rhombohedral Ga₂O₆Sr₃ [R3̄m, No. 166], Ga vacancy diffusion, ion charge: 2, path: the easiest by ML-HSE06 on a learned potential's paths -> migration barrier 1.34 eV
triclinic CuO₆Ta₂ [P1̄, No. 2], Cu/Ta site exchange, charge: 0 by ML-r²SCAN -> defect formation energy E_form of a closely spaced antisite pair 2.43 eV
amorphous Mg70Sb16W14 oxide by ML-r²SCAN (remark: a learned potential made the glass) -> ε(0) 12.2
interface of Al₀.₉₃₇₅Ga₀.₀₆₂₅N with In₀.₃₁₂₅Al₀.₅₆₂₅Ga₀.₁₂₅N, pseudomorphic on Al₀.₃₇₅Ga₀.₆₂₅N(0001) by ML-HSE06 + SOC (remark: this method failed a lab check) -> VBO (Al₀.₉₃₇₅Ga₀.₀₆₂₅N relative to In₀.₃₁₂₅Al₀.₅₆₂₅Ga₀.₁₂₅N) -0.68 eV
tetragonal Au₂NaSi₂ [I4/mmm, No. 139] by ML-r²SCAN -> E_form -0.16 eV per atom
CoNiSiB amorphous alloy (atomic ratio Co:Ni:Si:B = 50:19:10:21) by ML-r²SCAN (remark: a learned potential made the glass) -> formation energy -0.08 eV per atom
CaPtO₃(110) with an AgAlSe₂(101) overlayer by ML-r2SCAN+rVV10 (remark: this method failed a lab check) -> separation work 1.84 J/m²
interface of NaTa₀.₂₅Nb₀.₇₅O₃ with SrTiO₃, pseudomorphic on SrTiO₃(001) by an ML model of a dielectric-dependent hybrid + SOC (remark: this method failed a lab check) -> VBO (NaTa₀.₂₅Nb₀.₇₅O₃ relative to SrTiO₃) -0.39 eV